ML estimates for real and hypothetical materials

When monolayer SnS supported on Al(110) is calculated with ML-r2SCAN+rVV10, the unrelaxed work of separation W_sep is 0.94 J/m2.
We ran ML-r2SCAN+rVV10 on monolayer phosphorene supported on Cu(110) and found that its unrelaxed work of separation W_sep is 1.67 J/m2.
We ran ML-r2SCAN+rVV10 on monolayer h-BN on TiN(110) and found that its unrelaxed work of separation W_sep is 0.73 J/m2.
When monolayer WS2 supported on IrO2(110) is calculated with ML-r2SCAN+rVV10, the unrelaxed work of separation W_sep is 0.55 J/m2.
When monolayer α-In2Se3 (tetrahedral In down) on Os(0001) is calculated with ML-r2SCAN+rVV10, the unrelaxed work of separation W_sep is 2.60 J/m2.
We ran ML-r2SCAN+rVV10 on monolayer BiOI on TaS2 and found that its unrelaxed work of separation W_sep is 0.25 J/m2.
We ran ML-r2SCAN+rVV10 on monolayer SnO supported on Au(110) and found that its unrelaxed work of separation W_sep is 1.25 J/m2.
We ran ML-r2SCAN+rVV10 on monolayer h-BN supported on Tl(0001) and found that its unrelaxed work of separation W_sep is 0.28 J/m2.
When monolayer MoSe2 supported on CoSi2(111) is calculated with ML-r2SCAN+rVV10, the unrelaxed work of separation W_sep is 0.40 J/m2.
We ran ML-r2SCAN+rVV10 on monolayer MoSSe (S side down) supported on Al(110) and found that its unrelaxed work of separation W_sep is 0.75 J/m2.
When monolayer BiOCl supported on Hf(0001) is calculated with ML-r2SCAN+rVV10, the unrelaxed work of separation W_sep is 3.92 J/m2.
We ran ML-r2SCAN+rVV10 on monolayer WS2 supported on VN(100) and found that its unrelaxed work of separation W_sep is 0.57 J/m2.